ordered LaAl₀.₅Ga₁.₅Ge₂ [P3̄m1, No. 164] / ML-r2SCAN+rVV10 / free-carrier plasma frequency: 4.4 eV
In₅Ag₅Sn₁₀Sb₁₂N₈ [C2/c, No. 15] / ML-r²SCAN / bulk elastic modulus: 57 GPa
Tb2Te3 [Fddd], (001) surface / an ML model of the study of adsorption in HSE06 (starting from r2SCAN's structures) / S adsorption energy (HSE06): -0.2 eV
amorphous Al₂₄In₁₆O₆₀ / ML-r2SCAN+rVV10 (remark: a learned potential made the glass) / per-atom formation energy: -2.6 eV atom⁻¹